Surrogate-model predictions

Within ML-r2SCAN+rVV10, hexagonal Tc(10-11) on rhombohedral MgCN2(11-20) (remark: this method failed a lab check: work of separation) is found to have an interface separation energy of 1.34 J m-2.

Within ML-r2SCAN+rVV10, cubic RbAu(110) on cubic GaN(110) is found to have an interface separation energy of 0.8 J m-2.

hexagonal Cd(0001) on cubic ThN(111) was studied in ML-r2SCAN+rVV10, where its interface separation energy equals 2.05 J m-2.

Within ML-r2SCAN+rVV10, orthorhombic YF3(111) on rhombohedral KNdS2(10-11) is found to have an interface separation energy of 0.89 J m-2.

P21/c Pt5Se4(001) on P63/mcm Hf5Al3N(10-10) was studied in ML-r2SCAN+rVV10, where its interface separation energy equals 2.68 J m-2.

monoclinic BiSe2(100) on rhombohedral Ba3W2O9(01-12) was studied in ML-r2SCAN+rVV10, where its interface separation energy equals 0.38 J m-2.

Within ML-r2SCAN+rVV10, orthorhombic SnWO4(010) on cubic BN(110) is found to have an interface separation energy of 0.36 J m-2.

Within ML-r2SCAN+rVV10, monoclinic MoTe2(001) on hexagonal Ru(0001) is found to have an interface separation energy of 1.84 J m-2.

hexagonal Nb4AlC3(0001) on tetragonal YSi2(001) was studied in ML-r2SCAN+rVV10, where its interface separation energy equals 4.04 J m-2.

I4/m Nb5Se4(100) on Fm-3m NdSb(100) was studied in ML-r2SCAN+rVV10, where its interface separation energy equals 0.48 J m-2.

Within ML-r2SCAN+rVV10, InSe(0001) (P6_3/mmc) on tetragonal HfO2(101) is found to have an interface separation energy of 0.29 J m-2.

Within ML-r2SCAN+rVV10, orthorhombic Y3TaO7(100) on cubic K2S(110) is found to have an interface separation energy of 1.12 J m-2.

cubic FeSi(100) on hexagonal MoTe2(0001) was studied in ML-r2SCAN+rVV10, where its interface separation energy equals 1.09 J m-2.

Within ML-r2SCAN+rVV10, P-4m2 AlInP2(100) [zincblende (110)] on Pnma NdGaO3(001) is found to have an interface separation energy of 1.93 J m-2.

Cu(111) on Li2CO3(001) (zabuyelite structure) was studied in ML-r2SCAN+rVV10 (remark: this method failed a lab check: a work of adhesion's change between two substrates), where its work of interfacial separation per unit area equals 0.41 J m-2.

Within ML-r2SCAN+rVV10, orthorhombic ThS2(001) on cubic Na3OCl(100) is found to have an interface separation energy of 1.53 J m-2.

Be(0001) on CoSi(001) (FeSi structure) was studied in ML-r2SCAN+rVV10 (remark: this method has passed no lab check, and failed one on pairs that react), where its work of interfacial separation per unit area equals 3.07 J m-2.

Within ML-r2SCAN+rVV10, W(110) on PdSi(011) (MnP structure) (remark: this method has passed no lab check, and failed one on pairs that react) is found to have a work of interfacial separation per unit area of 3.83 J m-2.

Within ML-r2SCAN+rVV10, orthorhombic Cu2SnTe3(101) on cubic ZrO2(111) (remark: this method failed a lab check: work of separation) is found to have an interface separation energy of 0.52 J m-2.

Within ML-r2SCAN+rVV10, hexagonal Tl(10-11) on hexagonal NbN(10-10) is found to have an interface separation energy of 1.01 J m-2.

Within ML-r2SCAN+rVV10, hexagonal Cd(10-11) on cubic Na(110) is found to have an interface separation energy of 0.88 J m-2.

Within ML-r2SCAN+rVV10, rhombohedral Ba3Nb2O8(0001) on orthorhombic Cu2CdGeS4(110) is found to have an interface separation energy of 0.73 J m-2.

trigonal SiTe2(10-10) on GaSe(0001) (P-6m2) was studied in ML-r2SCAN+rVV10 (remark: this method failed a lab check: work of separation), where its interface separation energy equals 0.22 J m-2.

Within ML-r2SCAN+rVV10, P-4m2 InGaAs2(100) [zincblende (110)] on Cmc21 BaZnF4(010) is found to have an interface separation energy of 0.63 J m-2.

Cu(111) deposited on YB2(10−11) was studied in ML-r2SCAN+rVV10 (remark: this method has passed no lab check, and failed one on pairs that react), where its work of interfacial separation per unit area equals 2.78 J m-2.

Within ML-r2SCAN+rVV10, cubic Pd(100) on orthorhombic SrZrO3(101) (remark: this method failed a lab check: work of separation) is found to have an interface separation energy of 1.54 J m-2.

In(101) on PbWO4(101) (scheelite structure) was studied in ML-r2SCAN+rVV10 (remark: this method failed a lab check: a work of adhesion's change between two substrates), where its work of interfacial separation per unit area equals 0.45 J m-2.

hexagonal ZrTe(11-20) on cubic CaO(100) was studied in ML-r2SCAN+rVV10 (remark: this method failed a lab check: work of separation), where its interface separation energy equals 0.74 J m-2.

Fm-3m Ir2P(111) on Pnma Ir2Si(001) was studied in ML-r2SCAN+rVV10, where its interface separation energy equals 3.54 J m-2.

Within ML-r2SCAN+rVV10, tetragonal CuAu(001) on tetragonal Mo2N(001) is found to have an interface separation energy of 3.73 J m-2.

Within ML-r2SCAN+rVV10, CuAu(101) on Sn-ended Zr2SnC(0001) (211 MAX structure) (remark: this method has passed no lab check, and failed one on pairs that react) is found to have a work of interfacial separation per unit area of 2.25 J m-2.

cubic NdCd(110) on orthorhombic NiSb2(010) was studied in ML-r2SCAN+rVV10, where its interface separation energy equals 2.22 J m-2.